compound	symmetry	method	unscreened plasma frequency [eV]
RuNb12Ge3	No. 47	ML-r2SCAN	2.56